Machine-learning estimates, not calculations

monoclinic HfO2, nearest-neighbour pair of B on the Hf sublattice and Ba at a site normally held by Hf
functional: estimated HSE06
pair binding energy at total charge 0: 2.32 eV

crystalline InGaZnO4, with Ga and Zn ordered in rows, Na substituting for Ga next to P on the O site
functional: surrogate HSE06
complex binding energy for total charge -1: 1.17 eV

monoclinic ZrO2 in P21/c, complex of the O interstitial and Sr at a site normally held by Zr at nearest-neighbour separation
functional: ML-HSE06
binding energy for E_F pinned at mid-gap: 0.37 eV